{"compound": "Sr (111)/CaMoO4 (112) (scheelite type)", "method": "ML-r2SCAN+rVV10", "remark": "this method failed a lab check", "interface separation energy [J/m²]": 1.54}